a LaScO3/SrZr0.5Ti0.5O3 heterostructure on LaScO3(001) was studied in an ML model of a dielectric-dependent hybrid + SOC (remark: this method failed a lab check), where its electron barrier from the first layer into the second equals -1.80 eV.

Within an ML model of a dielectric-dependent hybrid + SOC, a PbHfO3/Y0.5Bi0.5Al0.25Sc0.75O3 heterostructure on KTaO3(001) (remark: this method failed a lab check) is found to have an electron barrier from the first layer into the second of 1.28 eV.

a SrHf0.5Ti0.5O3/LaScO3 heterostructure on PbTiO3(001) was studied in an ML model of a dielectric-dependent hybrid + SOC (remark: this method failed a lab check), where its electron barrier from the first layer into the second equals 1.70 eV.

a LaGa0.75Sc0.25O3/NaNbO3 heterostructure on SrTiO3(001) was studied in an ML model of a dielectric-dependent hybrid + SOC (remark: this method failed a lab check), where its electron barrier from the first layer into the second equals -3.16 eV.